Within ML-r²SCAN+rVV10, monolayer α-In2Se3 (tetrahedral indium down) in contact with vanadium diselenide is found to have a unrelaxed work of separation of 0.24 J/m².
Within ML-r²SCAN+rVV10, monolayer bismuth oxybromide in contact with titanium carbide (100) is found to have a unrelaxed work of separation of 0.33 J/m².
monolayer GeSe on Fe(100) was studied in ML-r²SCAN+rVV10, where its unrelaxed work of separation equals 3.53 J/m².
Within ML-r²SCAN+rVV10, monolayer tungsten disulfide in contact with vanadium ditelluride is found to have a unrelaxed work of separation of 0.29 J/m².
monolayer indium monoselenide in contact with AuIn2 (111) was studied in ML-r²SCAN+rVV10, where its unrelaxed work of separation equals 0.34 J/m².
monolayer hafnium diselenide in contact with osmium (10-10) was studied in ML-r²SCAN+rVV10, where its unrelaxed work of separation equals 1.38 J/m².
Within ML-r²SCAN+rVV10, monolayer molybdenum diselenide in contact with tungsten (100) is found to have a unrelaxed work of separation of 2.07 J/m².
Within ML-r²SCAN+rVV10, monolayer zirconium nitride chloride in contact with Td-WTe2 is found to have a unrelaxed work of separation of 0.22 J/m².
Within ML-r²SCAN+rVV10, monolayer gallium(II) sulfide in contact with vanadium ditelluride is found to have a unrelaxed work of separation of 0.25 J/m².
Within ML-r²SCAN+rVV10, monolayer α-In2Se3 (octahedral indium down) in contact with rhenium (0001) is found to have a unrelaxed work of separation of 2.92 J/m².
Within ML-r²SCAN+rVV10, monolayer phosphorene in contact with tin (101) is found to have a unrelaxed work of separation of 0.45 J/m².
monolayer palladium diselenide in contact with gold (100) was studied in ML-r²SCAN+rVV10, where its unrelaxed work of separation equals 0.96 J/m².
monolayer indium monoselenide in contact with palladium ditelluride was studied in ML-r²SCAN+rVV10, where its unrelaxed work of separation equals 0.28 J/m².
monolayer MoSSe (Se side down) on ZrC(100) was studied in ML-r²SCAN+rVV10, where its unrelaxed work of separation equals 0.54 J/m².
Within ML-r²SCAN+rVV10, monolayer PbI2 on Au(100) is found to have a unrelaxed work of separation of 0.44 J/m².
monolayer MoSSe (S side down) in contact with graphite was studied in ML-r²SCAN+rVV10, where its unrelaxed work of separation equals 0.33 J/m².
monolayer molybdenum disulfide in contact with copper (100) was studied in ML-r²SCAN+rVV10, where its unrelaxed work of separation equals 1.12 J/m².
monolayer InSe on NiAl(110) was studied in ML-r²SCAN+rVV10, where its unrelaxed work of separation equals 0.37 J/m².
Within ML-r²SCAN+rVV10, monolayer α-In2Se3 (octahedral indium down) in contact with niobium diselenide is found to have a unrelaxed work of separation of 0.24 J/m².
monolayer α-In2Se3 (octahedral indium down) in contact with zirconium carbide (100) was studied in ML-r²SCAN+rVV10, where its unrelaxed work of separation equals 0.70 J/m².
monolayer ZrS3 on Au(100) was studied in ML-r²SCAN+rVV10, where its unrelaxed work of separation equals 0.63 J/m².
monolayer α-In2Se3 (tetrahedral indium down) in contact with nickel (100) was studied in ML-r²SCAN+rVV10, where its unrelaxed work of separation equals 3.63 J/m².
monolayer hafnium diselenide in contact with ruthenium (10-11) was studied in ML-r²SCAN+rVV10, where its unrelaxed work of separation equals 1.45 J/m².
monolayer hafnium diselenide in contact with gold (110) was studied in ML-r²SCAN+rVV10, where its unrelaxed work of separation equals 0.74 J/m².
monolayer bismuth selenide in contact with zinc (10-10) was studied in ML-r²SCAN+rVV10, where its unrelaxed work of separation equals 0.42 J/m².
Within ML-r²SCAN+rVV10, monolayer platinum disulfide in contact with hafnium ditelluride is found to have a unrelaxed work of separation of 0.24 J/m².
monolayer bismuth oxyiodide in contact with Td-WTe2 was studied in ML-r²SCAN+rVV10, where its unrelaxed work of separation equals 0.21 J/m².
Within ML-r²SCAN+rVV10, monolayer zirconium diselenide in contact with zirconium silicon telluride is found to have a unrelaxed work of separation of 0.27 J/m².
Within ML-r²SCAN+rVV10, monolayer h-BN in contact with zirconium carbide (100) is found to have a unrelaxed work of separation of 0.36 J/m².
monolayer molybdenum diselenide in contact with palladium ditelluride was studied in ML-r²SCAN+rVV10, where its unrelaxed work of separation equals 0.29 J/m².
monolayer bismuth telluride in contact with antimony (0001) was studied in ML-r²SCAN+rVV10, where its unrelaxed work of separation equals 0.29 J/m².
Within ML-r²SCAN+rVV10, monolayer MoSSe (Se side down) in contact with cadmium (0001) is found to have a unrelaxed work of separation of 0.46 J/m².